- Al$_{3}$Te$_{5}$ (P6$_{1}$22, #178): ML-DFT-r2SCAN bulk modulus 22 GPa
- Li$_{2}$TlInGa$_{2}$Te$_{6}$ (P-1, #2): ML-r²SCAN+rVV10 phonon zero-point energy E$_{ZP}$ 23.5 meV per atom
- sodium nickel orthophosphate (P1, #1): ML-HSE06, on the structure from r²SCAN+U, of the electrons alone, at long wavelengths linear birefringence 0.031
- MoTe$_{3}$ (P2$_{1}$/c, #14): ML-r²SCAN+rVV10 F$_{vib}$(50 K) 23.3 meV per atom
- C$_{11}$H$_{11}$NO$_{6}$ (P-1, #2): ML-r²SCAN + spin-orbit coupling coefficient α of the SOC-induced valence-band spin splitting 0.0000 eV Å
- Ir(111) bonded to Ga-terminated Ti$_{2}$GaC(0001): ML-r²SCAN+rVV10 interfacial distance 2.06 angstrom
- Li$_{3}$Ca$_{6}$Ge$_{6}$BiO$_{22}$ (Fddd, #70): ML-DFT-r2SCAN conduction-band Fröhlich electron–phonon coupling constant 2.52
- C$_{6}$Na$_{10}$CuN$_{8}$O$_{6}$ (P-1, #2): ML-r²SCAN+rVV10 shear-wave speed c$_{s}$ 2.72 km/s
- Nb$_{2}$Pt$_{3}$Mo (Imma, #74): ML-DFT-r2SCAN average interband dielectric loss factor ε″ over the 800–2500 nm band 47.4
- TiSO$_{4}$ (P2$_{1}$3, #198): ML-DFT-r2SCAN average LO phonon energy 76.1 meV
- Zr6Ni2Cu (Immm): ML-DFT-r2SCAN magnetic moment per atom 0.001 Bohr magnetons per atom
- ScNbFe (Amm2, #38): ML-DFT-r2SCAN imaginary part of the dielectric function at 633 nm 26.4